# Surrogate-model predictions for known or invented materials (not simulated directly)

We ran ML-DFT (r2SCAN) on Ca6SiP8O27 [C2] and found that its specific isochoric heat capacity cv at T = 298 K is 0.71 J g⁻¹ K⁻¹.
When Gd11Ho5O24 [C2] is calculated with ML-DFT (r2SCAN), the specific isochoric heat capacity cv at T = 298 K is 0.28 J g⁻¹ K⁻¹.
We ran ML-DFT (r2SCAN) on YGaAl2 [P4/mmm] and found that its specific isochoric heat capacity cv at T = 298 K is 0.43 J g⁻¹ K⁻¹.
When BaC2O2N2 [R-3c] is calculated with ML-DFT (r2SCAN), the specific isochoric heat capacity cv at T = 298 K is 0.45 J g⁻¹ K⁻¹.
We ran ML-DFT (r2SCAN) on EuBi2O4F [P4/mmm] and found that its specific isochoric heat capacity cv at T = 298 K is 0.26 J g⁻¹ K⁻¹.
When Ca2LiZn2P3 [P1] is calculated with ML-DFT (r2SCAN), the specific isochoric heat capacity cv at T = 298 K is 0.58 J g⁻¹ K⁻¹.
We ran ML-r2SCAN+U on Zn2W3O8 [P63mc] and found that its specific isochoric heat capacity cv at T = 298 K is 0.30 J g⁻¹ K⁻¹.
We ran ML-r2SCAN+rVV10 on Zn3In2Te6 [R3] and found that its specific isochoric heat capacity cv at T = 298 K is 0.22 J g⁻¹ K⁻¹.
When Li2Mn(SeO4)2 [P21/c] is calculated with ML-r2SCAN+U, the specific isochoric heat capacity cv at T = 298 K is 0.67 J g⁻¹ K⁻¹.
We ran ML-r2SCAN+rVV10 on NiInSe2 [P-4m2] and found that its specific isochoric heat capacity cv at T = 298 K is 0.29 J g⁻¹ K⁻¹.
We ran ML-DFT (r2SCAN) on LaN2IO6 [C2/c] and found that its specific isochoric heat capacity cv at T = 298 K is 0.45 J g⁻¹ K⁻¹.
When Mg2NdTeO6 [P-1] is calculated with ML-r2SCAN+U, the specific isochoric heat capacity cv at T = 298 K is 0.47 J g⁻¹ K⁻¹.
When Ba6MnNb4O18 [R-3m] is calculated with ML-DFT (r2SCAN), the specific isochoric heat capacity cv at T = 298 K is 0.38 J g⁻¹ K⁻¹.
We ran ML-DFT (r2SCAN) on RhNb3(PO4)6 [R3] and found that its specific isochoric heat capacity cv at T = 298 K is 0.57 J g⁻¹ K⁻¹.
When Li4CoSnO6 [C2] is calculated with ML-r2SCAN+U+rVV10, the specific isochoric heat capacity cv at T = 298 K is 0.72 J g⁻¹ K⁻¹.
When Rb4Cd3F10 [P-1] is calculated with ML-r2SCAN+U, the specific isochoric heat capacity cv at T = 298 K is 0.46 J g⁻¹ K⁻¹.
When olivine LiScGeO4 is calculated with ML-DFT (r2SCAN), the specific isochoric heat capacity cv at T = 298 K is 0.69 J g⁻¹ K⁻¹.
We ran ML-r2SCAN+U on CrGe2O6 [P42/mnm] and found that its specific isochoric heat capacity cv at T = 298 K is 0.53 J g⁻¹ K⁻¹.
We ran ML-DFT (r2SCAN) on Ca2Ti4O9F2 [C2/m] and found that its specific isochoric heat capacity cv at T = 298 K is 0.71 J g⁻¹ K⁻¹.
We ran ML-DFT (r2SCAN) on Ag3Fe(CAs)6 [P21] and found that its specific isochoric heat capacity cv at T = 298 K is 0.35 J g⁻¹ K⁻¹.
When Sb2Te3 [P-31m] is calculated with ML-r2SCAN+rVV10, the specific isochoric heat capacity cv at T = 298 K is 0.19 J g⁻¹ K⁻¹.
When Ba2Tl2Se5 [Pnma] is calculated with ML-r2SCAN+rVV10, the specific isochoric heat capacity cv at T = 298 K is 0.20 J g⁻¹ K⁻¹.
We ran ML-r2SCAN+rVV10 on alpha-ZrNBr and found that its specific isochoric heat capacity cv at T = 298 K is 0.33 J g⁻¹ K⁻¹.
We ran ML-DFT (r2SCAN) on Ba2Ca2Ag3PdF12 [I-42m] and found that its specific isochoric heat capacity cv at T = 298 K is 0.45 J g⁻¹ K⁻¹.